Approximate values from a learned model (not simulated directly).

formula	symmetry	theory	B0 [GPa]
Cu3IrTiZr3	C2/m	ML-r2SCAN meta-GGA	141